Estimates, from a fitted model

For each compound: ML-estimated volume per atom [Å³]; ML-estimated hardness [HV]; ML-estimated thermal conductivity k [W/(m K)]; ML-estimated bulk modulus [GPa]
NaGd2IrO6: 12.52, 761, 2.97, 121
Ge3Mo: 16.06, 668, 8.5, 140
TaNi₂BiO₆: 11.56, 777, 2.32, 148
LiInGeS₄: 22.8, 266, 2.43, 32.2
Ba₂GaSnN: 28.9, 284, 1.22, 43.2
Nb₂Te₂P (R-3m): 21.9, 366, 9.2, 53
Cs₂KTiBr₆: 35.8, 101, 0.456, 13.7
Ca₅Y₃Mn: 35.5, 96, 2.22, 28.8